Output of a DFT surrogate for known or invented materials (not simulated directly).

We ran ML-r2SCAN+rVV10 on BaBi₂Ni (Cmcm, orthorhombic) and found that its least unscreened plasma energy over polarisations is 2.1 eV.
We ran ML-r2SCAN on Ca3Pd4Ge4 (Immm) and found that its least unscreened plasma energy over polarisations is 3.1 eV.
We ran ML-r2SCAN on Al₃RhSi₂Zr₃ (P-62m, hexagonal) and found that its least unscreened plasma energy over polarisations is 2.4 eV.
When Eu3Zr12Ga32Pd17 (P4/mmm) is calculated with ML-r2SCAN, the least unscreened plasma energy over polarisations is 1.4 eV.
When CaCuGe₂Pt₄ (P4/mmm, tetragonal) is calculated with ML-r2SCAN, the least unscreened plasma energy over polarisations is 3.9 eV.
When AuCo₉Zr₂ (P4/mmm, tetragonal) is calculated with ML-r2SCAN, the least unscreened plasma energy over polarisations is 2.6 eV.
When CuHfNb (P-62m, hexagonal) is calculated with ML-r2SCAN, the least unscreened plasma energy over polarisations is 3.0 eV.
When MoNb₃W (C2/m, monoclinic) is calculated with ML-r2SCAN, the least unscreened plasma energy over polarisations is 6.4 eV.